We used a machine-learned model to estimate what the named method would give for every value below; these are not calculations or measurements. Some random noise has been added.

For substitutional Mo on the W site paired with substitutional C on the W site at nearest-neighbour distance in monolayer WSe2, the neutral-pair binding energy (positive when the pair is more stable than its separate neutral parts) at the ML-predicted HSE06 level of theory is 1.0 eV.
The entry for Ta(110) on HfO2(001) (tetragonal zirconia structure) with 11.8 atoms/nm² of N between them (remark: not checked against measurements) records the ML-predicted r2SCAN interfacial work of separation (both surfaces relaxed, impurity retained by the one that binds it more strongly) as about 1.0 J/m2.
If ML-predicted r2SCAN+rVV10 is used for a layer of In(101) on a substrate of Nb-ended aluminium diboride-type NbB2(0001) with an amount of C equivalent to 1/2 ML sandwiched between them (remark: this method has passed no lab check, and failed one on pairs that react), the resulting relaxed interfacial work of separation is 2.58 J/m2.
The binding energy (neutral pair relative to its separate neutral parts, positive if bound) obtained with ML-predicted HSE06 for one Si atom in place of a host S atom and Cu at an interstitial site on neighbouring sites in bulk 2H-MoS2 is 1.69 eV.
If you need the binding energy (neutral pair relative to its separate neutral parts, positive if bound) for interstitial Ni taken up by a vacancy left by a missing Mo atom in bulk 2H-MoS2, ML-predicted HSE06 gives 3.31 eV.
In this work, the binding energy (cost of moving the two defects far apart, all species neutral) for the nearest-neighbour configuration of Se at a site normally held by Si and the Zn_i defect in silicon at the ML-predicted HSE06 level is 0.78 eV.
For GaN (P63mc) containing interstitial Cl and W at an interstitial site as nearest neighbours, the ML-predicted HSE06 pair binding strength (energy by which the neutral pair lies below its separate neutral constituents) is 4.1 eV.
The ML-predicted HSE06 number for the trap binding energy (last interstitial only, all species neutral, positive if trapped) of the P3V cluster in Si (Fd-3m) after capturing interstitial Au is 4.9 eV.
According to ML-predicted HSE06, the binding energy (neutral pair relative to its separate neutral parts, positive if bound) for a single Ni atom replacing Ga adjacent to substitutional Mn on the Ga site in GaSb equals about 0.24 eV.
The ML-predicted HSE06 overall binding energy for the NBe2V complex in Ge (remark: all defects neutral) is 2.9 eV.
The predicted segregation energy (energy change on moving the dopant from inside the semiconductor to its most stable interface site) for P at a site normally held by Si at the interface between amorphous Y0.8Sr0.2O1.4 and Si(001) (remark: an idealized interface; a learned potential made the glass), using ML-predicted r2SCAN, is -0.5 eV.
Estimated pairing energy (isolated neutral defects minus neutral pair, positive if bound) for a complex of As at a site normally held by S and the Ag adatom at nearest-neighbour separation in monolayer MoS2 (ML-predicted HSE06): about 2.1 eV.
Applied to the nearest-neighbour pair of the Pd interstitial and the S_C substitutional defect in SiC (F-43m), ML-predicted HSE06 gives the pair binding energy (energy of the isolated neutral defects minus that of the neutral pair) as 1.01 eV.
For CoAl(110)/WSi-ended W5Si3-type W5Si3(110) with 2.2 N atoms per square nanometre between film and substrate (remark: not checked against measurements), the ML-predicted r2SCAN work of separation is 3.0 J/m2.
We consider Al (fcc) on SiGe(110) with an interstitial Ru atom at the interface (remark: an idealized interface), for which the ML-predicted r2SCAN dopant segregation energy is about -3.9 eV.
In ML-predicted r2SCAN, the segregation energy (minimum dopant energy over interface sites minus its energy within the semiconductor) associated with the CaGe/Si(001) interface with Te substituting for Si (remark: an idealized interface) is -2.7 eV.
With the ML-predicted HSE06 functional, the pairwise binding energy for the nearest-neighbour configuration of a single Pd adatom and one Pd atom adsorbed on the sheet in monolayer MoTe2 (remark: all defects neutral) works out to about 2.80 eV.
In the case of In(101) deposited over 4.5 atoms of Cl per square nanometre on N-ended TaN(0001) (tungsten carbide structure) (remark: not checked against measurements), the work of separation (relaxed separated slabs minus the joined interface, per unit area, with the impurity on its preferred side) from ML-predicted r2SCAN is about 1.1 J/m2.
